Estimates, from a fitted model

# ML-estimated Debye θ [K]; ML-estimated formation energy [eV/atom]; ML-estimated incompressibility [GPa]
YAlCu2 308 -0.40 90
Tb2Zr2O7 521 -3.84 170
SrFIn 229 -2.25 44
Ba0.85As12Pt0.03Ir3.97 307 -0.55 140
Mn2.15Ir5B1.99P0.01 293 -0.35 260
Ti2AlC0.63N0.37 717 -0.92 150
VCl5 169 -1.08 10
NdNbAs4 333 -0.86 110